Learned estimates of DFT results for real and hypothetical materials (not first-principles results).

crystal; symmetry; method; result
Eu7Br2F12; P-6; ML-hybrid DFT (HSE06); optical dielectric constant 2.9
PbBi2Te2Se2; R-3m; ML-hybrid DFT (HSE06); optical dielectric constant 19
Bi2MnTiO6; P21; ML-r2SCAN+U and HSE06; optical dielectric constant 5.4
K2Ca7Ni3H16; Cmm2; ML-DFT (r2SCAN); optical dielectric constant 5.1
HfSnTe4O16; P-3c1; ML-DFT (r2SCAN); ε_elec from r2SCAN 4.0
Na2SrSc2O5; C2/c; ML-DFT (r2SCAN); optical dielectric constant 3.6
Ba3MnO4; P4122; ML-hybrid DFT (HSE06); optical dielectric constant 3.9
Li10N3Cl; Fdd2; ML-DFT (r2SCAN); ε_elec from r2SCAN 4.3
NaGePaO5; Pm; ML-hybrid DFT (HSE06); optical dielectric constant 3.2
NH4PbF3; P-1; ML-r2SCAN0; optical dielectric constant 2.6
TmLa2O4Cl; P4/mmm; ML-hybrid DFT (HSE06); optical dielectric constant 3.8
Mn2Ni3Sb5F35; C2/m; ML-DFT (r2SCAN); optical dielectric constant 2.2
Al3Sn2F17; C2/m; ML-DFT (r2SCAN); ε_elec from r2SCAN 2.1
Cs2NaBP2; P1; ML-hybrid DFT (HSE06); optical dielectric constant 4.1
CsIn2PS2; I-4m2; ML-DFT (r2SCAN); ε_elec from r2SCAN 5.7
SrPtO3; P21/m; ML-DFT (r2SCAN); optical dielectric constant 5.6